# Learned estimates of DFT results for real and hypothetical materials (not simulated directly)

[ML-r²SCAN] amorphous InHfTeSe (atomic ratio In:Hf:Te:Se = 7:6:10:77) (remark: a learned potential made the glass): static dielectric constant = 14.9
[ML-r²SCAN] amorphous La–Al–Nb–O (22.9 at.% La, 8.6 at.% Al, 6 at.% Nb and 62.4 at.% O) (remark: a learned potential made the glass): static dielectric constant = 21.6
[ML-r²SCAN] amorphous Ni49Zr32Al19 oxide (remark: a learned potential made the glass): static dielectric constant = 15.9
[ML-r²SCAN] amorphous Zn–W–Ga–O (15.3 at.% Zn, 15 at.% W, 3.7 at.% Ga and 65.9 at.% O) (remark: a learned potential made the glass): static dielectric constant = 10.9
[ML-r²SCAN] amorphous Ta–Bi–O (21.4 at.% Ta, 10.1 at.% Bi and 68.6 at.% O) (remark: a learned potential made the glass): static dielectric constant = 23.2
[ML-r²SCAN] amorphous Hf–Y–Zr–Ti–O (17.2 at.% Hf, 6.9 at.% Y, 6.6 at.% Zr, 3.8 at.% Ti and 65.5 at.% O) (remark: a learned potential made the glass): static dielectric constant = 21.0
[ML-r²SCAN] amorphous Zn–In–W–O (28.9 at.% Zn, 8.1 at.% In, 5.5 at.% W and 57.5 at.% O) (remark: a learned potential made the glass): static dielectric constant = 15.3
[ML-r²SCAN] amorphous Al–Ti–O–N (30.5 at.% Al, 11.9 at.% Ti, 34 at.% O and 23.6 at.% N) (remark: a learned potential made the glass): static dielectric constant = 14.6
[ML-r²SCAN] amorphous Hf56Ge44 oxide (remark: a learned potential made the glass): static dielectric constant = 13.1
[ML-r²SCAN] amorphous Ga–Bi–Hf–Zr–O (24.4 at.% Ga, 7.7 at.% Bi, 4.3 at.% Hf, 2.3 at.% Zr and 61.3 at.% O) (remark: a learned potential made the glass): static dielectric constant = 16.1
[ML-r²SCAN] amorphous NbTaS (atomic ratio Nb:Ta:S = 27:18:55) (remark: a learned potential made the glass): static dielectric constant = 18.6
[ML-r²SCAN] amorphous In–Te–O (29.4 at.% In, 8.8 at.% Te and 61.8 at.% O) (remark: a learned potential made the glass): static dielectric constant = 16.9
[ML-r²SCAN] amorphous AlInCoH (atomic ratio Al:In:Co:H = 65:14:4:17, mass density 2.795 g cm⁻³) (remark: a learned potential made the glass): static dielectric constant = 18.0
[ML-r²SCAN] amorphous SiTeSe (atomic ratio Si:Te:Se = 18:47:35) (remark: a learned potential made the glass): static dielectric constant = 13.8
[ML-r²SCAN] amorphous Ba–W–Ge–O (18.3 at.% Ba, 10.8 at.% W, 6.8 at.% Ge and 64.2 at.% O) (remark: a learned potential made the glass): static dielectric constant = 11.2
[ML-r²SCAN] amorphous C56H24Ba16N4 at 2.228 g/cm³ (remark: a learned potential made the glass): static dielectric constant = 11.1